These calculated values have been blurred a little, so none is exact

{"compound": "SiGe, ordered as zinc blende (the real alloy is random)", "system": "P_Ge substitutional defect immediately neighbouring a single C atom replacing Si", "method": "approximate HSE06", "remark": "C_Si–P_Ge(+1) can rearrange into a lower defect; C_Si–P_Ge(0) can rearrange into a lower defect", "thermodynamic charge transition level (+1/0) from the valence band [eV]": 0.69}
{"compound": "rhombohedral LaAlO3", "system": "substitutional Si on the Al site adjacent to N occupying one O site", "method": "approximate HSE06", "+1/0 thermodynamic level (from VBM) [eV]": 1.28}